Values estimated by a neural network

Task: estimate the ML-r2SCAN meta-GGA result for La$_8$AgPd$_2$ (C2/m, no. 12).
Answer: states at Fermi level with spin-orbit coupling 0.94 per eV per atom

Task: estimate the ML-r2SCAN + SOC result for Cs$_4$PbS$_4$ (P4$_2$/nmc, no. 137).
Answer: conduction spin splitting coefficient α 0.0000 eV Å

Q: What does ML-r2SCAN meta-GGA give for Sr3Rh3Si (Cmcm)?
A: The sunlight absorbed by an opaque piece is 47.4 %.

Q: What does ML-r2SCAN+rVV10 give for melt-quenched amorphous zirconium sodium oxide (Zr$_{0.76}$Na$_{0.24}$O$_{1.64}$) (remark: a learned potential made the glass)?
A: The mean bond length is 2.191 Å.

Q: What does ML-r2SCAN meta-GGA give for YZrRhAu (P4mm)?
A: The predicted band gap with spin-orbit coupling is 0.00 eV.

Q: What does ML-r2SCAN meta-GGA give for YMo$_5$ (C2/m, no. 12)?
A: The least unscreened plasma energy over polarisations is 4.27 eV.

Q: What does ML-r2SCAN meta-GGA give for Sc$_2$Ti$_4$GeIr$_6$ (R-3m, no. 166)?
A: The permittivity at 633 nm (ε1) is 11.3.

Task: estimate the ML-r2SCAN meta-GGA result for Cs$_2$Cr$_2$O$_8$ (P2$_1$/c, no. 14).
Answer: mean longitudinal polar phonon 19.9 meV

Task: estimate the ML-r2SCAN meta-GGA result for MnPd$_3$Pt$_{12}$ (P4/mmm, no. 123).
Answer: resistivity times mean free path along worst axis 8.8 ×10⁻¹⁶ Ω m²

Task: estimate the ML-r2SCAN meta-GGA result for Sr$_{16}$SiAg$_4$Ge (R3, no. 146).
Answer: reflectance (633 nm) 56.5 %

Task: estimate the ML-r2SCAN meta-GGA result for CrNi$_{14}$Zn (P4/mmm, no. 123).
Answer: colour CIELAB (L*) 86.3

Task: estimate the ML-r2SCAN+rVV10 result for Ga2S3 (I41md).
Answer: hole mass (in the ab plane) 1.06 m_e